Estimates from a network trained on simulations for known or invented materials (not simulated directly):

Calculations on amorphous hafnium-germanium-selenium (41 at.% Hf, 9 at.% Ge and 50 at.% Se) with ML-r²SCAN with HSE06's shift (remark: a learned potential made the glass; this method failed a lab check) yield an estimated optical band gap E_g from the Tauc plot of 2.31 eV.
Calculations on a-Si19Ge10.7Zr3.7O66.7 with ML-r²SCAN with HSE06's shift (remark: a learned potential made the glass; this method failed a lab check) yield an estimated optical band gap E_g from the Tauc plot of 5.93 eV.
With ML-r²SCAN with HSE06's shift, we obtain for amorphous silver-indium-selenium (26 at.% Ag, 8 at.% In and 66 at.% Se) (remark: a learned potential made the glass; this method failed a lab check) an estimated optical band gap E_g from the Tauc plot of 0.72 eV.
Calculations on a-Si22.4B9.2La3.9O64.5 with ML-r²SCAN with HSE06's shift (remark: a learned potential made the glass; this method failed a lab check) yield an estimated optical band gap E_g from the Tauc plot of 6.73 eV.
Calculations on amorphous Al49Si40Hf11 oxide with ML-r²SCAN with HSE06's shift (remark: a learned potential made the glass; this method failed a lab check) yield an estimated optical band gap E_g from the Tauc plot of 6.21 eV.
Calculations on non-crystalline hafnium niobium oxide (Hf₀.₇₈Nb₀.₂₂O₂.₁₁) with ML-r²SCAN with HSE06's shift (remark: a learned potential made the glass; this method failed a lab check) yield an estimated optical band gap E_g from the Tauc plot of 4.38 eV.
Calculations on a-Hf17.9Lu11.7La6.9O63.6 with ML-r²SCAN with HSE06's shift (remark: a learned potential made the glass; this method failed a lab check) yield an estimated optical band gap E_g from the Tauc plot of 5.46 eV.
Calculations on a-Mg32.5Si8.2W2.6O56.7 with ML-r²SCAN with HSE06's shift (remark: a learned potential made the glass; this method failed a lab check) yield an estimated optical band gap E_g from the Tauc plot of 4.79 eV.
Calculations on a-Y23Hf14.1O62.8 with ML-r²SCAN with HSE06's shift (remark: a learned potential made the glass; this method failed a lab check) yield an estimated optical band gap E_g from the Tauc plot of 5.45 eV.
Calculations on a-Si27.1Al12.2O37N23.7 with ML-r²SCAN with HSE06's shift (remark: a learned potential made the glass; this method failed a lab check) yield an estimated optical band gap E_g from the Tauc plot of 5.38 eV.
With ML-r²SCAN with HSE06's shift, we obtain for a-Nb17.9Ti7.2Al6.3O68.6 (remark: a learned potential made the glass; this method failed a lab check) an estimated optical band gap E_g from the Tauc plot of 4.18 eV.
With ML-r²SCAN with HSE06's shift, we obtain for amorphous lanthanum-germanium-selenium (29 at.% La, 15 at.% Ge and 56 at.% Se) (remark: a learned potential made the glass; this method failed a lab check) an estimated optical band gap E_g from the Tauc plot of 2.22 eV.
Calculations on amorphous Si94Ca6 oxynitride with 84% N with ML-r²SCAN with HSE06's shift (remark: a learned potential made the glass; this method failed a lab check) yield an estimated optical band gap E_g from the Tauc plot of 4.66 eV.
With ML-r²SCAN with HSE06's shift, we obtain for a-Si21.6Al6.2W4.9O67.3 (remark: a learned potential made the glass; this method failed a lab check) an estimated optical band gap E_g from the Tauc plot of 4.69 eV.
With ML-r²SCAN with HSE06's shift, we obtain for a-Si20.7Al10.7Ca5.5O63 (remark: a learned potential made the glass; this method failed a lab check) an estimated optical band gap E_g from the Tauc plot of 6.67 eV.
Calculations on a-Zr25.9La6.9Ti1.7O65.5 with ML-r²SCAN with HSE06's shift (remark: a learned potential made the glass; this method failed a lab check) yield an estimated optical band gap E_g from the Tauc plot of 4.86 eV.
With ML-r²SCAN with HSE06's shift, we obtain for amorphous germanium-tellurium-selenium (5 at.% Ge, 49 at.% Te and 46 at.% Se) (remark: a learned potential made the glass; this method failed a lab check) an estimated optical band gap E_g from the Tauc plot of 0.74 eV.
Calculations on amorphous germanium-arsenic-tellurium (23 at.% Ge, 13 at.% As and 64 at.% Te) with ML-r²SCAN with HSE06's shift (remark: a learned potential made the glass; this method failed a lab check) yield an estimated optical band gap E_g from the Tauc plot of 0.62 eV.
With ML-r²SCAN with HSE06's shift, we obtain for a-W20.5Hf4B2.4O73.1 (remark: a learned potential made the glass; this method failed a lab check) an estimated optical band gap E_g from the Tauc plot of 4.10 eV.
Calculations on a-Si13.8B11.9Al11.5O62.8 with ML-r²SCAN with HSE06's shift (remark: a learned potential made the glass; this method failed a lab check) yield an estimated optical band gap E_g from the Tauc plot of 6.98 eV.
Calculations on amorphous B79Zn13Al8 oxide with ML-r²SCAN with HSE06's shift (remark: a learned potential made the glass; this method failed a lab check) yield an estimated optical band gap E_g from the Tauc plot of 6.36 eV.
With ML-r²SCAN with HSE06's shift, we obtain for a-Ta16.5Ti11.5B3.1O68.9 (remark: a learned potential made the glass; this method failed a lab check) an estimated optical band gap E_g from the Tauc plot of 4.31 eV.
With ML-r²SCAN with HSE06's shift, we obtain for a-Hf13.8Al12.4Zr9.2O64.6 (remark: a learned potential made the glass; this method failed a lab check) an estimated optical band gap E_g from the Tauc plot of 5.42 eV.
With ML-r²SCAN with HSE06's shift, we obtain for a-B26.8Ge11O62.2 (remark: a learned potential made the glass; this method failed a lab check) an estimated optical band gap E_g from the Tauc plot of 6.24 eV.
Calculations on amorphous Hf69Sb26Ti5 oxide with ML-r²SCAN with HSE06's shift (remark: a learned potential made the glass; this method failed a lab check) yield an estimated optical band gap E_g from the Tauc plot of 4.34 eV.
With ML-r²SCAN with HSE06's shift, we obtain for amorphous Ge14As30Te24Se32 (remark: a learned potential made the glass; this method failed a lab check) an estimated optical band gap E_g from the Tauc plot of 1.05 eV.
With ML-r²SCAN with HSE06's shift, we obtain for amorphous gallium-germanium-tellurium (14 at.% Ga, 66 at.% Ge and 20 at.% Te) (remark: a learned potential made the glass; this method failed a lab check) an estimated optical band gap E_g from the Tauc plot of 0.50 eV.
With ML-r²SCAN with HSE06's shift, we obtain for amorphous Si51Al38Ca11 oxynitride with 22% N (remark: a learned potential made the glass; this method failed a lab check) an estimated optical band gap E_g from the Tauc plot of 5.60 eV.
With ML-r²SCAN with HSE06's shift, we obtain for amorphous indium-antimony-tellurium (60 at.% In, 37 at.% Sb and 3 at.% Te) (remark: a learned potential made the glass; this method failed a lab check) an estimated optical band gap E_g from the Tauc plot of 0.29 eV.
With ML-r²SCAN with HSE06's shift, we obtain for a-Si29.4Zr7.8O39.6N23.2 (remark: a learned potential made the glass; this method failed a lab check) an estimated optical band gap E_g from the Tauc plot of 3.94 eV.
With ML-r²SCAN with HSE06's shift, we obtain for a-Si25.6Hf10.5O47.3N16.6 (remark: a learned potential made the glass; this method failed a lab check) an estimated optical band gap E_g from the Tauc plot of 4.62 eV.
With ML-r²SCAN with HSE06's shift, we obtain for amorphous K54Mo28Zr18 oxide (remark: a learned potential made the glass; this method failed a lab check) an estimated optical band gap E_g from the Tauc plot of 4.38 eV.